Machine-learned estimates follow: all values approximate what the named method would give, and none is a calculation or measurement. Some random noise has been added.

For an interstitial vanadium atom located at the Ge(111)/TaN boundary (remark: an idealized interface), the dopant segregation energy (best interface site relative to the semiconductor interior, negative if the interface is preferred) at the ML-predicted r2SCAN level of theory is -3.75 eV.
The table lists the ML-predicted r2SCAN bulk-to-interface transfer energy (dopant energy at the best interface site minus that in the semiconductor) for an interstitial B atom at the Si(001) face beneath a layer of SiO2 (remark: an idealized interface; a learned potential made the glass) as -1.5 eV.
Turning to the H interstitial at an interface site in the GdSi2/Si(001) stack (remark: an idealized interface), the ML-predicted r2SCAN best-site segregation energy amounts to -1.5 eV.
In the case of one Be atom in place of a host Si atom at the junction of Hf0.9Si0.1O1.45N0.36 and SiGe(001) (remark: an idealized interface; a learned potential made the glass), the segregation energy per atom (most stable interface position minus a position inside the semiconductor) from ML-predicted r2SCAN is about -1.3 eV.
